Surrogate-model predictions

| Compound | Symmetry | System | Method | Remark | Result |
|---|---|---|---|---|---|
| bulk 2H-MoS2 | - | substitutional Ca on the Mo site directly beside Ga substituting for Mo | estimated HSE06 | - | binding energy of the neutral pair 1.12 eV |
| monoclinic ZrO2 | - | nearest-neighbour pair of substitutional Ti on the Zr site and the Be_i defect | ML-HSE06 | - | binding energy (positive if they attract) (Fermi level at the conduction band's bottom) 0.19 eV |
| GaAs | F-43m | migration of interstitial Te, zinc-blende, charge -2 | ML-predicted r2SCAN | - | migration barrier 1.05 eV |
| silicon | - | Cl at an interstitial site and Pt on the Si sublattice on neighbouring sites | surrogate HSE06 | - | energy gain upon Pt_Si(-1) + Cl_i(+1) → Pt_Si–Cl_i(0) 1.23 eV |
| polar orthorhombic HfO2 | - | nearest-neighbor pair of a missing Hf atom and a W atom occupying a Hf site | ML-HSE06 | shallow levels aren't counted | ε(+1/0) above the valence band maximum 1.54 eV |
| wurtzite GaN | P63mc | Y-on-Ga substitution adjacent to Mn at a site normally held by Ga | surrogate HSE06 | - | binding energy (positive if they attract) (Mn_Ga(0) + Y_Ga(0) → Mn_Ga–Y_Ga(0)) 0.24 eV |
| B4 ZnO | - | one Li atom in an interstitial position adjacent to the Ta_Zn substitutional defect | estimated HSE06 | shallow levels aren't counted | +4/+3 transition level relative to the CBM (downward) 1.14 eV |
| alpha-quartz SiO2 | P3221 | 1NN complex of the N_O substitutional defect with one Cu atom in place of a host Si atom | ML-estimated HSE06 | - | binding energy of the neutral pair 3.2 eV |
| HfSiO4 | I41/amd | P occupying one Si site next to one Mn atom in place of a host Si atom | surrogate HSE06 | - | energy released by the reaction Mn_Si(-1) + P_Si(+1) → Mn_Si–P_Si(0) 0.42 eV |
| 4H-SiC | P63mc | complex of a single Nb atom replacing C and C at a site normally held by Si at nearest-neighbour separation | ML-HSE06 | - | binding energy with the Fermi level at the valence band's top 2.11 eV |
| rutile TiO2 | P42/mnm | Mg occupying one Ti site paired with interstitial Li at nearest-neighbour distance | ML-predicted HSE06 | shallow levels aren't counted | energy of the +1/-1 transition below the conduction band bottom 2.95 eV |
| zinc-blende InP | - | Ni on In's site next to interstitial F | ML-HSE06 | shallow levels aren't counted | E(-1/-2) − E_VBM 0.82 eV |
| zinc-blende AlAs | F-43m | C_As-Ta_Al pair | ML-estimated HSE06 | - | stabilization energy of the pair in C_As(-1) + Ta_Al(0) → C_As–Ta_Al(-1) 0.16 eV |
| SiGe, ordered as zinc blende (the real alloy is random) | - | substitutional As on the Ge sublattice beside Al on the Ge site | estimated HSE06 | - | binding energy for E_F pinned at mid-gap 0.34 eV |
| β-Ga2O3 | - | substitutional Mo on the Ga site with F substituting for O as its nearest neighbour | surrogate HSE06 | - | binding energy with pair and constituents neutral 0.07 eV |
| wurtzite AlN | - | nearest-neighbor pair of yttrium replacing an aluminum atom and tungsten substituting for aluminum | ML-estimated HSE06 | shallow levels aren't counted | thermodynamic +2/+1 level above the valence band 2.46 eV |
| α-Al2O3 | - | K replacing an Al atom paired with a Cr atom at an interstitial site | estimated HSE06 | shallow levels aren't counted | energy of the -1/-2 transition above the valence band top 6.24 eV |
| diamond | - | Be on C's site next to Cu on C's site | ML-estimated HSE06 | - | complex binding energy, Be_C(0) + Cu_C(0) → Be_C–Cu_C(0) 5.51 eV |
| h-BN | - | N on B's site next to interstitial Cu | ML-HSE06 | - | complex binding energy, N_B(0) + Cu_i(0) → N_B–Cu_i(0) 2.57 eV |
| zinc-blende GaP | - | substitutional Al on the Ga site and a single C atom replacing Ga side by side | estimated HSE06 | - | binding energy evaluated at the valence band's top 0.02 eV |
| 2H-WSe2 | P63/mmc | Nb_W-Sn_W pair | estimated HSE06 | - | energy released by the reaction Nb_W(-1) + Sn_W(0) → Nb_W–Sn_W(-1) -0.11 eV |
| hexagonal La2O3 | - | N in place of one O atom paired with a P atom occupying a La site | estimated HSE06 | - | binding energy with pair and constituents neutral 1.82 eV |
| hexagonal GeO2 | - | interstitial Be next to a Cr_i interstitial | surrogate HSE06 | - | binding energy (positive if they attract) (Be_i(0) + Cr_i(0) → Be_i–Cr_i(0)) 1.19 eV |
| Y2O3 | Ia-3 | migration of interstitial B, bixbyite, charge +3 | surrogate r2SCAN | - | migration energy 2.05 eV |